ML-r²SCAN predicts that niobium-silicon-phosphorus glass (8 at.% Nb, 6 at.% Si and 86 at.% P) (remark: a learned potential made the glass) has a mean bond length of 2.332 Å.